# Neural-network predictions for possibly hypothetical materials (not calculations)

compound & space group & functional & result \\
\hline
Pu5Nb3V3 & P4mm, No. 99 & ML-r²SCAN+D4 & net magnetization 0.202 Bohr magnetons per atom \\
Na3Co2HgOs4F32 & P-1, No. 2 & ML-r²SCAN+U shifted to the HSE06 gap & index of refraction for c-polarized light (589 nm) 1.67 \\
CuWO4 & P2_1/c, No. 14 & ML-r2SCAN & density 7.97 g/cm3 \\
YAl3N2F6 & P2221 & ML-r²SCAN shifted to the HSE06 gap & real refractive index (589 nm) 1.69 \\